Estimates, from a fitted model

Columns: ML-estimated C44 [GPa]; ML-estimated volume modulus [GPa]; ML-estimated heat of formation [eV/at.]; ML-estimated highest zone-center phonon frequency [cm-1]; ML-estimated atomic volume [Å³]
CsNa₅S₃ (space group P6̄2c, No. 190): 13.8 26.6 -1.28 240 25.7
Ni₃.₀₄Ta₀.₀₈Sn₀.₇₉₂O₀.₀₈₈: 89 183 -0.24 300 12.51
RbMgBr₃: 5.9 18.4 -1.96 280 30.7
Ce0.08Y0.92: 24.1 40.1 -0.07 160 33.2
Ni₅Ru₃: 143 239 0.05 260 12.06
YAs0.8V0.2O4: 55 136 -2.77 910 12.91
V₃P: 108 204 -0.70 450 12.65
Mg₄TeB₆O₁₂: 84 153 -2.74 1100 10.49
Mo₅AsS₂: 83 185 -0.42 430 15.58
Rb₃NaCr₂O₈ (space group P3̄m1, No. 164): 14.3 30.9 -2.07 950 17.35
Ho₂Zr₂O₇ (space group Fd3̄m, No. 227): 91 170 -3.84 790 13.06
Cs₂KMgI₂Cl₃: 6.0 16.0 -2.04 300 36.4
AgFe (space group Pm3̄m, No. 221): 65 112 0.26 220 14.91
Ru₀.₄Ni₀.₆: 143 240 0.05 260 12.12
Fe0.25Si0.75: 111 150 -0.24 480 13.07
Mg3Yb: 29.5 35.3 -0.10 240 26.3
Er₂CF₂: 40.4 106 -2.69 550 14.50
ZnCu₃Cl₈: 5.8 20.4 -0.93 370 22.6
FePd₂: 85 180 -0.15 230 14.10
Rb₃NaCr₂S₈: 7.6 17.3 -1.00 520 27.6
CrPd₃: 92 167 -0.11 220 14.49
Mn₆SiBi₈O₂₆: 46.5 88 -1.68 820 12.70
KCuBr₃: 6.5 15.2 -1.12 230 28.3
Rb2Cu3AgF9: 18.7 49.0 -2.09 530 14.37
Ti₀.₀₈V₀.₉₂: 36.4 161 -0.04 310 14.11
Ag₃CsMo₂O₈: 11.0 48.0 -1.49 900 16.23
NbPRu: 128 238 -0.87 410 14.06
Rb₂NdCu₂SF₇: 19.1 44.7 -2.70 580 16.62
Ho₂Pt₂O₇: 93 218 -2.24 690 11.88
F4FeHoSe: 20.4 63 -2.98 560 16.26
ScGe₃: 55 87 -0.48 260 18.03
NdNi₉Y₂: 56 131 -0.36 280 14.69